Machine-learning estimates, not calculations

Q: What does ML-predicted r²SCAN+rVV10 give for Sn(100) deposited on CuAl2-type Ta2Si(101) (remark: this method has passed no lab check, and failed one on pairs that react)?
A: The work of separation is 2.34 J/m².

Q: What does ML-predicted r²SCAN+rVV10 give for trigonal GeO2(10-10) covered by tetragonal Pt3Ge(101) (remark: this method failed a lab check: work of separation)?
A: The work of separation is 2.28 J/m².

Q: What does ML-predicted r²SCAN+rVV10 give for orthorhombic Ba3P4(010) covered by trigonal SrMg2N2(0001)?
A: The work of separation is 0.62 J/m².

Task: estimate the ML-predicted r²SCAN+rVV10 result for monoclinic Ga2Se3(010) covered by cubic AgCl(100).
Answer: work of separation 0.68 J/m²

Q: What does ML-predicted r²SCAN+rVV10 give for hexagonal NiAs(10-10) covered by orthorhombic Mo2C(010)?
A: The work of separation is 2.85 J/m².

Q: What does ML-predicted r²SCAN+rVV10 give for P6/mmm YGa2(0001) on Pm-3m TmAu(111)?
A: The work of separation is 2.4 J/m².

Task: estimate the ML-predicted r²SCAN+rVV10 result for CsCl-type HoHg(100) covered by orthorhombic SrSn(001).
Answer: work of separation 1.64 J/m²

Task: estimate the ML-predicted r²SCAN+rVV10 result for orthorhombic Ba2ZnAs2(010) covered by fcc Pt(110) (remark: this method failed a lab check: work of separation).
Answer: work of separation 2.21 J/m²